Machine-learning estimates.

When Ni₃In₂Zn₁₁MgCa in P6₃mc, hexagonal is calculated with ML-DFT (r2SCAN), the free-carrier plasma frequency is 3.8 eV.